{"compound": "ZrMo₂ in contact with BeTe(001)", "method": "ML-DFT (r2SCAN)", "specific interfacial energy [J m⁻²]": 0.64}
{"compound": "VPt on c-BN(001)", "method": "ML-DFT (r2SCAN)", "specific interfacial energy [J m⁻²]": 3.37}
{"compound": "IrO₂ in contact with AlGaN₂(000-1)", "method": "ML-DFT (r2SCAN)", "specific interfacial energy [J m⁻²]": -2.65}
{"compound": "YNi in contact with InGaAs₂(001)", "method": "ML-DFT (r2SCAN)", "specific interfacial energy [J m⁻²]": -1.40}
{"compound": "V3B2 on GaSb(001)", "method": "ML-DFT (r2SCAN)", "specific interfacial energy [J m⁻²]": 1.62}
{"compound": "ErBi in contact with diamond(001)", "method": "ML-DFT (r2SCAN)", "specific interfacial energy [J m⁻²]": 4.24}
{"compound": "ScCu₂Ga in contact with AlAs(110)", "method": "ML-DFT (r2SCAN)", "specific interfacial energy [J m⁻²]": 0.24}
{"compound": "VAu₂ in contact with AlAs(110)", "method": "ML-DFT (r2SCAN)", "specific interfacial energy [J m⁻²]": 0.79}
{"compound": "Rh₃Te₂ in contact with diamond(110)", "method": "ML-DFT (r2SCAN)", "specific interfacial energy [J m⁻²]": 4.18}
{"compound": "ScPt₃ in contact with Ga₂AsSb(001)", "method": "ML-DFT (r2SCAN)", "specific interfacial energy [J m⁻²]": 0.49}
{"compound": "NbNi₃ in contact with ZnTe(001)", "method": "ML-DFT (r2SCAN)", "specific interfacial energy [J m⁻²]": 1.19}
{"compound": "Ta5Si3 on AlGaN2(10-10)", "method": "ML-DFT (r2SCAN)", "specific interfacial energy [J m⁻²]": 2.07}
{"compound": "Mo₃Ga in contact with AlGaN₂(0001)", "method": "ML-DFT (r2SCAN)", "specific interfacial energy [J m⁻²]": 2.00}
{"compound": "Pd₂Ge in contact with GaAs(001)", "method": "ML-DFT (r2SCAN)", "specific interfacial energy [J m⁻²]": 0.95}
{"compound": "Pd₂Ge in contact with In₂AsP(001)", "method": "ML-DFT (r2SCAN)", "specific interfacial energy [J m⁻²]": 0.75}
{"compound": "IrGe in contact with diamond(001)", "method": "ML-DFT (r2SCAN)", "specific interfacial energy [J m⁻²]": 3.95}
{"compound": "HfOs in contact with ZnS(110)", "method": "ML-DFT (r2SCAN)", "specific interfacial energy [J m⁻²]": 0.69}
{"compound": "Ni₅Ga₃ in contact with Si(110)", "method": "ML-DFT (r2SCAN)", "specific interfacial energy [J m⁻²]": 0.22}
{"compound": "MoPt₂Si₃ in contact with CdSe(0001)", "method": "ML-DFT (r2SCAN)", "specific interfacial energy [J m⁻²]": 0.90}
{"compound": "CoZn13 on Si(110), with segregated La", "method": "ML-DFT (r2SCAN)", "specific interfacial energy [J m⁻²]": 0.44}
{"compound": "Ti₃Cu₄ in contact with AlGaN₂(000-1)", "method": "ML-DFT (r2SCAN)", "specific interfacial energy [J m⁻²]": -0.40}
{"compound": "Rh2P on AlGaAs2(001)", "method": "ML-DFT (r2SCAN)", "specific interfacial energy [J m⁻²]": 0.99}
{"compound": "AuZn on 4H-SiC(000-1)", "method": "ML-DFT (r2SCAN)", "specific interfacial energy [J m⁻²]": 1.66}
{"compound": "MoIr in contact with 6H-SiC(0001)", "method": "ML-DFT (r2SCAN)", "specific interfacial energy [J m⁻²]": 1.22}
{"compound": "AuCu in contact with Si(001), with interfacial Ir", "method": "ML-DFT (r2SCAN)", "specific interfacial energy [J m⁻²]": 0.42}
{"compound": "Ti₃Au in contact with Ge(111)", "method": "ML-DFT (r2SCAN)", "specific interfacial energy [J m⁻²]": -0.03}
{"compound": "TaC on AlGaSb2(001)", "method": "ML-DFT (r2SCAN)", "specific interfacial energy [J m⁻²]": 1.51}
{"compound": "Mo₃Si in contact with InGaAs₂(110)", "method": "ML-DFT (r2SCAN)", "specific interfacial energy [J m⁻²]": 1.57}
{"compound": "MoRh₃ in contact with InP(001)", "method": "ML-DFT (r2SCAN)", "specific interfacial energy [J m⁻²]": 0.03}
{"compound": "Pd₂Ga in contact with InAlP₂(110)", "method": "ML-DFT (r2SCAN)", "specific interfacial energy [J m⁻²]": 0.73}
{"compound": "ZrGa in contact with GaAs(110)", "method": "ML-DFT (r2SCAN)", "specific interfacial energy [J m⁻²]": 0.24}
{"compound": "PdZn in contact with Cd₂SeTe(110)", "method": "ML-DFT (r2SCAN)", "specific interfacial energy [J m⁻²]": 0.87}